Output of a DFT surrogate for known or invented materials (not calculations)

We ran ML-r²SCAN on Hg and Mg on each other's sites in MgHg2O3 (Cmc21) (charge: 0) and found that its energy required to interchange two atoms on nearby lattice sites is 0.55 eV.
When Fe on Ge's site in Ge4SeS3 (P-1) is calculated with ML-r2SCAN+rVV10 with HSE06 band edges (remark: further charges may be stable), the (-/0) CTL above the VBM is 1.20 eV.
We ran ML-r2SCAN+rVV10 on the LaPb3S6 (10-1) surface (P21/m) and found that its work function φ is 5.23 eV.
We ran ML-r²SCAN on Sr4P2O (I4/mmm) and found that its estimated bandgap energy is 1.57 eV.
We ran ML-r2SCAN+rVV10 on the MgNbO4 (-111) surface (P-1) and found that its surface energy per unit area is 0.99 J/m2.
When glassy S59Te25Ge12Sb4 is calculated with ML-r2SCAN+rVV10 (remark: a learned potential made the glass), the ΔE_form is -0.05 eV per atom.
We ran ML-r2SCAN+rVV10 on NaLi2NbSe4 (P-42m) and found that its hole eff. mass is 1.96 m₀.
We ran ML-r2SCAN+rVV10 with HSE06 band edges on an Ag_i center in silver indium sulfide (AgInS2) (I-42d) (optimal growth conditions for forming the defect) (remark: further charges may be stable) and found that its defect formation energy E^f for a mid-gap Fermi level is 0.74 eV.